Rb2CaCd2S4 (space group C2/m) was studied in ML-r²SCAN+rVV10, where its effective mass of electrons equals 0.31 m_0.
Within ML-r2SCAN, Ca6LaYRh2O12 (space group R32) is found to have an effective mass of electrons of 4.2 m_0.
CuPuCaSe3 (space group Cmcm, orthorhombic) was studied in ML-r2SCAN, where its effective mass of electrons equals 5.6 m_0.
Within ML-r²SCAN+U, Mo3CoIn3Ca3F20 (space group Cm, monoclinic) is found to have an effective mass of electrons of 17.9 m_0.